# Properties predicted by machine learning for materials that may not exist (not simulated directly)

Nb$_{6}$LaLi$_{3}$Te$_{2}$Se$_{12}$ (P6$_{3}$mc, #186) was studied in ML-r2SCAN, where its estimated band gap equals 0.50 eV.

A calcium vacancy in calcium arsenide (Ca$_{3}$As$_{14}$) (P2$_{1}$/c, #14) (growth conditions most conducive to defect formation) was studied in ML-r2SCAN+rVV10 with HSE06 band edges (remark: further charges may be stable), where its formation energy with Fermi level in mid gap equals 1.23 eV.

P42/mnm GeO2(100) on 6H SiC(10-10) was studied in ML-r2SCAN+rVV10 with HSE06 band edges, where its valence offset (film less substrate) equals -2.23 eV.

Within ML-r2SCAN, AuB6N4 (P-3) is found to have a bulk modulus of 112 GPa.